Surrogate-model predictions

When a complex of a sulfur atom occupying an oxygen lattice site and the manganese interstitial in cuprite Cu₂O is calculated with surrogate hybrid DFT (HSE06) (remark: shallow levels aren't counted), the transition level above valence band (+2/+1) is 0.85 eV.

We ran estimated hybrid DFT (HSE06) on a complex of an aluminum atom occupying a hafnium lattice site and the sodium interstitial in HfO₂ (Pca2₁, orthorhombic) (remark: shallow levels aren't counted) and found that its transition level above valence band (-1/-2) is 5.95 eV.

We ran surrogate hybrid DFT (HSE06) on a complex of a zirconium atom occupying a silicon lattice site and the hydrogen interstitial in beta-N₄Si₃ (remark: shallow levels aren't counted) and found that its transition level above valence band (-2/-3) is 5.54 eV.

We ran ML-hybrid DFT (HSE06) on a complex of a molybdenum atom occupying a zinc lattice site and a tungsten atom occupying a zinc lattice site in zinc-blende SeZn (F-43m, cubic) (remark: shallow levels aren't counted) and found that its transition level above valence band (+3/+2) is 0.45 eV.

When C on Ga's site next to N on O's site in beta-Ga2O3 (C2/m) is calculated with ML-estimated hybrid DFT (HSE06) (remark: shallow levels aren't counted), the transition level above valence band (+2/+1) is 1.79 eV.

When a complex of a lithium atom occupying an aluminum lattice site and a nitrogen atom occupying an arsenic lattice site in zinc-blende AlAs is calculated with ML-hybrid DFT (HSE06) (remark: shallow levels aren't counted), the transition level above valence band (-1/-2) is 0.74 eV.

We ran ML-estimated hybrid DFT (HSE06) on a complex of a titanium atom occupying a silicon lattice site and a zirconium atom occupying a silicon lattice site in sinoite (N₂OSi₂) (remark: shallow levels aren't counted) and found that its transition level above valence band (-1/-2) is 5.76 eV.

We ran estimated hybrid DFT (HSE06) on a complex of an antimony atom occupying a tin lattice site and a scandium atom occupying a tin lattice site in rutile O₂Sn (remark: shallow levels aren't counted) and found that its transition level above valence band (+1/0) is 0.46 eV.

When a complex of an arsenic atom occupying an oxygen lattice site and a sodium atom occupying a hafnium lattice site in ordered Hf₀.₅Zr₀.₅O₂ (Pc, monoclinic) (ordered alloy) is calculated with ML-estimated hybrid DFT (HSE06) (remark: shallow levels aren't counted), the transition level above valence band (+2/0) is 2.38 eV.

When B on Zr's site next to Hf on Zr's site in ZrSiO4 (I41/amd) is calculated with ML-estimated hybrid DFT (HSE06) (remark: shallow levels aren't counted), the transition level above valence band (+2/+1) is 0.17 eV.

We ran ML-predicted hybrid DFT (HSE06) on a complex of a chlorine atom occupying an oxygen lattice site and a hafnium atom occupying an yttrium lattice site in cubic O₃Y₂ (Ia-3, cubic) (remark: shallow levels aren't counted) and found that its transition level above valence band (+2/+1) is 4.54 eV.

When a complex of a beryllium atom occupying a hafnium lattice site and a nitrogen atom occupying an oxygen lattice site in HfO₄Si (I4₁/amd, tetragonal) is calculated with ML-hybrid DFT (HSE06) (remark: shallow levels aren't counted), the transition level above valence band (+3/+2) is 1.14 eV.

We ran ML-estimated hybrid DFT (HSE06) on a complex of a boron atom occupying a carbon lattice site and a lanthanum atom occupying a carbon lattice site in 4H-CSi (remark: shallow levels aren't counted) and found that its transition level above valence band (0/-1) is 2.03 eV.

We ran estimated hybrid DFT (HSE06) on Au on Ge's site next to a vacancy of Si in zinc-blende SiGe (F-43m) (an ordered alloy) (remark: shallow levels aren't counted) and found that its transition level above valence band (0/-1) is 0.3 eV.

When a complex of a magnesium substitutional and the nickel interstitial in Si-I is calculated with estimated hybrid DFT (HSE06) (remark: shallow levels aren't counted), the transition level above valence band (+1/0) is 0.11 eV.

When Al on Si's site next to Ga on O's site in alpha-quartz SiO2 (P3221) is calculated with ML-hybrid DFT (HSE06) (remark: shallow levels aren't counted), the transition level above valence band (+1/0) is 3.16 eV.

When a complex of a magnesium substitutional and the fluorine interstitial in C (Fd-3m, cubic) is calculated with ML-hybrid DFT (HSE06) (remark: shallow levels aren't counted), the transition level above valence band (-1/-2) is 3.91 eV.

When a complex of a beryllium atom occupying a gallium lattice site and the hydrogen interstitial in GaInO₄Zn (P2/m, monoclinic) (ordered alloy) is calculated with estimated hybrid DFT (HSE06) (remark: shallow levels aren't counted), the transition level above valence band (+1/0) is 0.22 eV.

When a complex of a chlorine atom occupying a nitrogen lattice site and an indium atom occupying a gallium lattice site in wurtzite GaN (P6₃mc, hexagonal) is calculated with surrogate hybrid DFT (HSE06) (remark: shallow levels aren't counted), the transition level above valence band (+2/0) is 2.89 eV.

We ran estimated hybrid DFT (HSE06) on a complex of a carbon substitutional and the chromium interstitial in diamond-cubic Ge (remark: shallow levels aren't counted) and found that its transition level above valence band (+1/0) is 0.49 eV.

When a complex of interstitial nitrogen and the nickel interstitial in wurtzite AlN (P6₃mc, hexagonal) is calculated with estimated hybrid DFT (HSE06) (remark: shallow levels aren't counted), the transition level above valence band (+1/0) is 2.46 eV.

We ran surrogate hybrid DFT (HSE06) on a complex of an iodine atom occupying a nitrogen lattice site and an oxygen atom occupying a nitrogen lattice site in h-BN (remark: shallow levels aren't counted) and found that its transition level above valence band (+1/0) is 4.56 eV.

We ran surrogate hybrid DFT (HSE06) on a complex of a potassium atom occupying an indium lattice site and the potassium interstitial in bixbyite In₂O₃ (remark: shallow levels aren't counted) and found that its transition level above valence band (0/-1) is 0.69 eV.

We ran ML-estimated hybrid DFT (HSE06) on a complex of a chlorine atom occupying an oxygen lattice site and a manganese atom occupying a zirconium lattice site in m-O₂Zr (remark: shallow levels aren't counted) and found that its transition level above valence band (-1/-2) is 4.85 eV.